Estimates, from a fitted model

compound | ML-estimated band-gap energy [eV]
RuCrO5 is 0.41
CaIrMnO₆ is 0.50
Sb₃Te₄ is 0.26
I₅Pb₂Rb is 2.47
BCr₂O₉Y₃ is 3.19
Mn₀.₉₄Co₀.₀₆O is 3.67
Bi₂₄NO₃₉ is 2.96
BaO₆TeZr [P3̄1c, No. 163] is 4.07